Output of a DFT surrogate for possibly hypothetical materials (not first-principles results):

Ba₂Sc₂MnV₄Ga₆Ag₃ (Pmmm, orthorhombic) by ML-r²SCAN -> bulk modulus 66 GPa
amorphous SiO2/HfO2 with an oxide layer of 75% In and 25% B by ML-r²SCAN (remark: a learned potential made the glass; this method failed a lab check; the HfO2 is largely crystalline) -> threshold shift -0.13 V
ZnMn₂Cl₆ (Pbcn, orthorhombic), temperature: 300 by ML-r²SCAN -> mean lattice thermal conductivity with one isotope of each element at 300 K by the Boltzmann equation in r2SCAN 1.3 W/(m K)
tetragonal HfSiS(001)/hexagonal WSe₂(0001) Schottky contact by ML-r2SCAN+rVV10 with HSE06 band edges (remark: this method failed a lab check) -> electron barrier 1.0 eV
amorphous Co73B19Si8 oxide by ML-r2SCAN+rVV10 (remark: a learned potential made the glass) -> density 4.5 g/cm³
Re(0001)/1L-SnS₂ contact by ML-r2SCAN+rVV10 with HSE06 band edges (remark: this method failed a lab check) -> electron barrier 0.8 eV
La₁₅Th₁₅Zn₉Fe₂Ge₉ (Pm, monoclinic) by ML-r2SCAN, quasi-harmonic to first order -> mean linear thermal expansion at 300 K by r2SCAN 10 10⁻⁶/K
Fe₂NiGaN(001) surface (P4/mmm, tetragonal) by an ML model of the study of adsorption in HSE06+D4 (starting from r2SCAN's structures) -> adsorption energy of CO by HSE06+D4 -1.7 eV
Y4C7 (P21/c), N on C's site by ML-DD-RSH-CAM (remark: further charges may be stable) -> transition level above valence band (+1/0) 0.8 eV
RbTbF₆ (R3̄, rhombohedral) by ML-r²SCAN -> hole mass 19 m_e
Al₄Sb₂Te₂Se (Cc, monoclinic), Mg(Al) defect by an ML model of the study of a defect (r2SCAN+rVV10, against HSE06's band edges, with one trapped carrier's self-interaction removed) (remark: further charges may be stable) -> defect's formation energy in mid-gap, under the growth that favours it 0.7 eV
interface of InGaP (In fraction 0.875) with GaAs, pseudomorphic on InAs(001) by ML-HSE06 + spin-orbit coupling (remark: this method failed a lab check) -> electron barrier from the first layer into the second -0.2 eV